# A fitted model's guesses

[ML-r2SCAN meta-GGA] Ta5Ge3N (space group P63/mcm, No. 193): optical reflectivity R at 650 nm = 57 %
[ML-r2SCAN meta-GGA] Y2MgZn4Si3 (space group P-4m2, No. 115): optical reflectivity R at 650 nm = 54 %
[ML-r²SCAN+rVV10] U4Sb2N (space group I4/mmm): optical reflectivity R at 650 nm = 48 %
[ML-r²SCAN+rVV10] Sr2RhSc (space group R3m, No. 160): optical reflectivity R at 650 nm = 49 %
[ML-r2SCAN meta-GGA] Sc5In6Fe2Au2 (space group Cmcm): optical reflectivity R at 650 nm = 57 %
[ML-r2SCAN meta-GGA] SrAuZn2Ga (space group Imm2, No. 44): optical reflectivity R at 650 nm = 70 %
[ML-r2SCAN meta-GGA] La2Ba6P (space group P-1): optical reflectivity R at 650 nm = 50 %
[ML-r2SCAN meta-GGA] Ac4Se2S (space group Cmmm): optical reflectivity R at 650 nm = 50 %
[ML-r2SCAN meta-GGA] PaTi4AlInC2 (space group P-31m): optical reflectivity R at 650 nm = 50 %
[ML-r2SCAN meta-GGA] Pd8In2Bi (space group P4/mmm, No. 123): optical reflectivity R at 650 nm = 69 %
[ML-r2SCAN meta-GGA] Sc4Pd3Ag (space group Pmm2): optical reflectivity R at 650 nm = 55 %
[ML-r2SCAN meta-GGA] La2Rh5As2 (space group P4/mmm): optical reflectivity R at 650 nm = 58 %
[ML-r2SCAN meta-GGA] Ba12Mg5Zn5Sn2 (space group R-3m, No. 166): optical reflectivity R at 650 nm = 53 %
[ML-r2SCAN meta-GGA] Ti4Pd5Sb5 (space group I-4, No. 82): optical reflectivity R at 650 nm = 50 %
[ML-r2SCAN meta-GGA] Pd5Bi2Se2 (space group C2/m, No. 12): optical reflectivity R at 650 nm = 58 %
[ML-r2SCAN meta-GGA] PrPt2In2Nb (space group I4/mmm, No. 139): optical reflectivity R at 650 nm = 52 %